Estimates for ideal, clean interfaces

Calculations on the ScPd3(111) [Pm-3m]/nickel(II) sulfide (10-11) [R3m] interface with ML-estimated r²SCAN+rVV10 yield a W_sep of 2.5 J/m².

Calculations on P213 CoSi(100) on Fm-3m Ni(111) with ML-estimated r²SCAN+rVV10 yield a W_sep of 3.9 J/m².

With ML-estimated r²SCAN+rVV10, we obtain for the titanium aluminum carbide 312 (0001) [P6_3/mmc]/silver(111) [Fm-3m] interface a W_sep of 3.3 J/m².

Calculations on the BaMoO3(111) [Pm-3m]/NdPt2(111) [Fd-3m] interface with ML-estimated r²SCAN+rVV10 yield a W_sep of 4.1 J/m².

Calculations on Pm-3m YMg(100) on Im-3 IrAs3(100) with ML-estimated r²SCAN+rVV10 (remark: this method failed a lab check: work of separation) yield a W_sep of 3.7 J/m².

Calculations on Fm-3m YH2(110) on R-3m CaCN2(01-12) with ML-estimated r²SCAN+rVV10 (remark: this method failed a lab check: work of separation) yield a W_sep of 1.4 J/m².

With ML-estimated r²SCAN+rVV10, we obtain for the rubidium fluoride (100) [Fm-3m]/tin telluride (100) [Fm-3m] interface a W_sep of 0.3 J/m².

With ML-estimated r²SCAN+rVV10, we obtain for the VRh3(110) [Pm-3m]/hafnium oxide (010) [Pbca] interface (remark: this method failed a lab check: work of separation) a W_sep of 2.5 J/m².

Calculations on the magnesium aluminate (100) [Fd-3m]/silver copper sulfide (010) [Cmcm] interface with ML-estimated r²SCAN+rVV10 yield a W_sep of 1.4 J/m².

With ML-estimated r²SCAN+rVV10, we obtain for the SrZn2P2(0001) [P-3m1]/molybdenum ditelluride (0001) [P6_3/mmc] interface a W_sep of 0.4 J/m².

Calculations on dimolybdenum boride (101) covered by lithium(110) with ML-estimated r²SCAN+rVV10 (remark: this method has passed no lab check, and failed one on pairs that react) yield a W_sep of 2.3 J/m².

With ML-estimated r²SCAN+rVV10, we obtain for the yttrium fluoride (010) [Pnma]/carbon(111) [Fd-3m] interface a W_sep of 0.3 J/m².

Calculations on the Pt3Ge2(001) [Pnma]/Bi2OS2(001) [P4/nmm] interface with ML-estimated r²SCAN+rVV10 (remark: this method failed a lab check: work of separation) yield a W_sep of 0.5 J/m².

Calculations on the hafnium diboride (0001) [P6/mmm]/cadmium(0001) [P6_3/mmc] interface with ML-estimated r²SCAN+rVV10 yield a W_sep of 3.4 J/m².

Calculations on the Ta2AlC(0001) [P6_3/mmc]/aluminum(111) [Fm-3m] interface with ML-estimated r²SCAN+rVV10 yield a W_sep of 4.1 J/m².

Calculations on the Ir3Si4(100) [Pnma]/Sr3Ti2O7(001) [I4/mmm] interface with ML-estimated r²SCAN+rVV10 (remark: this method failed a lab check: work of separation) yield a W_sep of 1.2 J/m².